Output of a DFT surrogate for materials that may not exist (not first-principles results)

Formula, Space group, Theory, Remark, Result
"junction between Sr0.5Ca0.5SnO3 and AgNbO3, pseudomorphic on AgNbO3(001)", -, an ML model of a dielectric-dependent hybrid with spin–orbit coupling, this method failed a lab check, ΔEc (AgNbO3 relative to Sr0.5Ca0.5SnO3) -1.2 eV
K3ErSi2O7, No. 193, ML-DFT (r2SCAN), -, clamped-ion dielectric permittivity ε(∞) 2.7
LiPdGaF6, No. 163, ML-DFT (r2SCAN), -, mh* 19 m_e
MgZr7N10, No. 7, ML-DFT (r2SCAN), -, r2SCAN-calculated ε_inf 9